Machine-learning estimates, not calculations

Vacancy-assisted Re on In sites (with V_In) in charge state -4 in bixbyite In2O3 was studied in ML-predicted HSE06, where its migration energy equals 2.56 eV.